Estimates, from a fitted model

For each compound: ML-estimated average volume per atom [Å³]; ML-estimated coefficient of thermal conductivity [W m⁻¹ K⁻¹]; ML-estimated highest optical phonon frequency [cm⁻¹]
HfSe9P2H4, 22 1.39 1634
MnAl2, 14.2 18.9 372
EuFe₂IO₄, 16.0 3.79 695
Br₆H₁₀N, 16.5 0.86 2581
AlHgS4N4 [Pbcm], 22 2.08 1542
AlH₉C₃, 10.1 3.83 3306
MgAg₂Co, 15.9 51 255
V₂AgNO₁₀, 14.6 1.88 1388
KBa₆AlGe₂O₅, 25 0.73 567
NiO2Sb, 13.4 22.9 621
SmCo8.8Cu0.2Si2, 12.5 9.5 388
Fe₃InS₆ [Pnnm, #58], 20 3.50 402
Zr₂.₈₂Ti₀.₁₈GeO₈, 10.9 3.84 772
RbGdMgTe₃, 35 0.89 214
Cs3CoC4N4O2, 22 1.20 2087
DyW₂N₂ [P4/m, #83], 13.0 19.6 641
Li3YbV2Se8, 24 1.16 424
N₁.₅S₀.₅Tl₂B₁₁O₂₅, 12.5 2.80 2053
Sr₃Sc₄O₉, 13.7 3.23 731
KV₂Bi₃O₁₀, 15.4 1.33 891
BaSm2SnO5, 16.4 1.50 619
SrTl₃, 29 26.6 117
Lu3Si2O8Br, 13.4 2.94 1039
Li₃Mg [Fm-3m, #225], 21 70 348